Ta3PSi5 in Pnma, (102) surface by ML-RPBE → RPBE E_ad(CO) -1.20 eV
Cr(110)/quartz-type GeO₂(0001) interface by ML-r2SCAN+rVV10 with HSE06 band edges → electron injection barrier 0.93 eV
Zn gate electrode on HfO₂, with 4.5 O/nm² at the interface by ML-r²SCAN (remark: a learned potential made the glass; this method failed a lab check) → gate electrode EWF 4.33 eV
Mg₃MnTa₂N₆ in C2/m, No. 12 by ML-r²SCAN → predicted band gap E_g 0.06 eV